Estimated by a model fitted to DFT

| formula | symmetry | case | theory | result |
|---|---|---|---|---|
| diamond-cubic Ge | Fd-3m | As on Ge's site next to interstitial Co | ML-estimated HSE06 | association energy for (As_Ge-Co_i)²⁺ from As_Ge¹⁺ + Co_i¹⁺ (energy cost of separating the pair) -0.38 eV |
| alpha-quartz SiO2 | P3221 | Zn on Si's site next to interstitial Cu | ML-predicted HSE06 | association energy for neutral pair from neutral constituents (energy cost of separating the pair) 7.43 eV |
| alpha-alumina | - | P–Be defect pair (P_Al–Be_i) | ML-estimated HSE06 | association energy for (P_Al-Be_i)²⁺ from P_Al⁰ + Be_i²⁺ (energy cost of separating the pair) 1.36 eV |
| silicon-I | - | Ag–Fe defect pair (Ag_Si–Fe_i) | ML-estimated HSE06 | association energy for (Ag_Si-Fe_i)¹⁺ from Ag_Si⁰ + Fe_i¹⁺ (energy cost of separating the pair) 0.87 eV |
| h-BN | P63/mmc | Br on N's site next to N on B's site | surrogate HSE06 | association energy for Fermi level at the conduction band minimum (energy cost of separating the pair) 3.17 eV |
| monoclinic ZrO2 | P21/c | N on O's site next to a vacancy of Zr | surrogate HSE06 | association energy for (N_O-v_Zr)¹⁺ from N_O¹⁺ + v_Zr⁰ (energy cost of separating the pair) 4.98 eV |
| w-aluminum nitride | - | Mn–Zr defect pair (Mn_Al–Zr_Al) | surrogate HSE06 | association energy for (Mn_Al-Zr_Al)²⁺ from Mn_Al¹⁺ + Zr_Al¹⁺ (energy cost of separating the pair) -0.34 eV |
| HZO (HfZrO4) | Pc, #7 | N–Ta defect pair (N_O–Ta_Zr), alloy with ordered site occupancy | ML-predicted HSE06 | association energy for neutral pair from neutral constituents (energy cost of separating the pair) 3.34 eV |
| zinc-blende GaAs | F-43m | W on Ga's site next to interstitial H | surrogate HSE06 | association energy for (W_Ga-H_i)¹⁺ from W_Ga⁰ + H_i¹⁺ (energy cost of separating the pair) 1.11 eV |
| IGZO (InGaZnO4) | P2/m, #10 | N–Y defect pair (N_O–Y_Ga), alloy with ordered site occupancy | estimated HSE06 | association energy for (N_O-Y_Ga)⁰ from N_O⁰ + Y_Ga⁰ (energy cost of separating the pair) -0.25 eV |
| β-silicon nitride | - | Hf–P defect pair (Hf_Si–P_N) | ML-predicted HSE06 | association energy for (Hf_Si-P_N)²⁺ from Hf_Si⁰ + P_N²⁺ (energy cost of separating the pair) 0.81 eV |
| molybdenite (molybdenum disulfide) | P6_3/mmc, #194 | Co–Fe defect pair (Co_i–Fe_i) | ML-estimated HSE06 | association energy for (Co_i-Fe_i)⁰ from Co_i⁰ + Fe_i⁰ (energy cost of separating the pair) 0.29 eV |
| antiferrodistortive strontium titanate | - | Cd–Si defect pair (Cd_Sr–Si_O) | ML-predicted HSE06 | association energy for (Cd_Sr-Si_O)⁷⁺ from Cd_Sr⁰ + Si_O⁶⁺ + h⁺ (energy cost of separating the pair) 0.89 eV |
| wurtzite gallium nitride | P6_3mc, #186 | Hf–H defect pair (Hf_Ga–H_i) | ML-estimated HSE06 | association energy for (Hf_Ga-H_i)²⁺ from Hf_Ga¹⁺ + H_i¹⁺ (energy cost of separating the pair) -0.27 eV |
| wurtzite ZnO | P63mc | Cl on O's site next to interstitial Be | surrogate HSE06 | association energy for (Cl_O-Be_i)¹⁺ from Cl_O¹⁺ + Be_i²⁺ + 2 e⁻ (energy cost of separating the pair) -0.64 eV |
| rhombohedral lanthanum aluminate | - | C–Si defect pair (C_O–Si_La) | ML-HSE06 | association energy for Fermi level in the middle of the gap (energy cost of separating the pair) 2.14 eV |